La₃₅Al₄Ru₁₀Se₆ (space group No. 166) was studied in ML-r²SCAN, where its predicted bandgap equals 0.00 eV.
Within ML-r²SCAN, DyTa₃NbC₅ (space group No. 36) (remark: 4f levels left out) is found to have a predicted bandgap of 0.00 eV.
Within ML-r²SCAN, Al₃Ag₂Sn₆Sb₂Pd₂₄ (space group No. 157) is found to have a predicted bandgap of 0.00 eV.
Within ML-r²SCAN+U, V₄(P₄O₁₃)(PO₄)(P₂O₇) (space group No. 2) is found to have a predicted bandgap of 0.21 eV.